Estimated by a model fitted to DFT

ML-HSE06 run on zinc-blende AlAs, Pd_int [+1] finished: hopping barrier for long-range diffusion = 0.36 eV
surrogate r2SCAN run on SiO2, interstitially diffusing Pd [+2], α-quartz finished: migration barrier = 0.54 eV
surrogate r2SCAN run on GaP [F-43m], rhenium migration by the interstitial mechanism, zinc-blende, charge 0 finished: migration barrier = 1.02 eV
estimated r2SCAN run on Ge [Fd-3m], Fe migration by the vacancy mechanism, diamond-cubic, on Ge's site, paired with a vacancy of Ge, charge +2 finished: migration barrier = 1.11 eV